Estimates from a network trained on simulations (not first-principles results):

With ML-r2SCAN+rVV10, we obtain for amorphous B52Ga28Si20 oxide (remark: a learned potential made the glass) an E<sub>form</sub> of -2.44 eV atom⁻¹.
Calculations on an arsenic monovacancy (VAs) in Be<sub>7</sub>Si<sub>3</sub>Ge<sub>3</sub>As<sub>14</sub> (I-4, tetragonal) with ML-r2SCAN with HSE06 band edges (remark: further charges may be stable) yield an E(+/0) - E<sub>VBM</sub> of 0.31 eV.
Calculations on the CaZrO<sub>3</sub>(001)/CuAu(101) interface with ML-r2SCAN+rVV10 with HSE06 band edges yield an n-type Schottky barrier height of 2.24 eV.
With ML-r²SCAN, we obtain for amorphous Si84Sc16 oxynitride with 12% N (remark: a learned potential made the glass) an E<sub>form</sub> of -2.75 eV atom⁻¹.